ML estimates for known or invented materials.

ML-r²SCAN run on tetragonal Ag6AlMgCe4Ca4Ba4 [P4/mmm] finished: reflectance (λ = 650 nm) = 58.2 %
ML-r²SCAN run on monoclinic Cu4Ru [Cm] finished: reflectance (λ = 650 nm) = 67.4 %
ML-r²SCAN run on NpNb42Bi8Te7 [Cmcm] finished: reflectance (λ = 650 nm) = 55.9 %
ML-r2SCAN+rVV10 run on monoclinic Ca9As3C2 [C2/m] finished: reflectance (λ = 650 nm) = 27.5 %
ML-r²SCAN run on hexagonal Pt6Sb2P [P-62m] finished: reflectance (λ = 650 nm) = 56.1 %
ML-r²SCAN run on monoclinic Ru2Ca3Y2 [C2/m] finished: reflectance (λ = 650 nm) = 53.3 %
ML-r²SCAN run on hexagonal RhRu2Ga13TaLa4 [P63mc] finished: reflectance (λ = 650 nm) = 54.7 %
ML-r²SCAN run on tetragonal CuPd2Ag [P4/mmm] finished: reflectance (λ = 650 nm) = 61.0 %
ML-r²SCAN run on rhombohedral AlAg3 [R3] finished: reflectance (λ = 650 nm) = 70.5 %
ML-r²SCAN run on orthorhombic AgZn5Pt6 [Immm] finished: reflectance (λ = 650 nm) = 58.9 %
ML-r²SCAN run on tetragonal In8Ag4La [I4/mmm] finished: reflectance (λ = 650 nm) = 74.1 %
ML-r²SCAN run on tetragonal La2DyInSi4Rh5 [P-4m2] finished: reflectance (λ = 650 nm) = 49.1 %